Learned estimates of DFT results (not calculations).

Formula, Space group, Theory, Photon energy at which the direct absorption coefficient reaches 10 μm⁻¹ [eV]
Cs2SiOS2, C2/m, ML-r2SCAN+rVV10 shifted to the HSE06 gap, 5.50
Y2TaO4(PO4), I-4m2, ML-r2SCAN shifted to the HSE06 gap, 6.73
Mg7GaV8O16, P-1, ML-r2SCAN shifted to the HSE06 gap, 2.90
FrZnF3 (francium zinc fluoride), Pm-3m, ML-r2SCAN shifted to the HSE06 gap + spin-orbit coupling, 7.26
MgSc2As2Rh2Se6, Pca21, ML-r2SCAN shifted to the HSE06 gap, 1.78
Si16PH20NO8, Cmcm, ML-r2SCAN+rVV10 shifted to the HSE06 gap, 4.43
Rb4Pu3UCl20 (rubidium plutonium uranium chloride), Pm, ML-r2SCAN+U shifted to the HSE06 gap, 3.85
C12H12HgI2N2, P-1, ML-r2SCAN+rVV10 shifted to the HSE06 gap, 3.79
Cs2CuAuF8 (cesium copper gold fluoride), Immm, ML-r2SCAN shifted to the HSE06 gap, 4.49
KGd3O2NI3, Fmmm, ML-r2SCAN shifted to the HSE06 gap, 4.18
AsO(Se2O7)(SeO4), P-1, ML-r2SCAN+rVV10 shifted to the HSE06 gap, 2.56
POF, Pna21, ML-r2SCAN+rVV10 shifted to the HSE06 gap, 5.40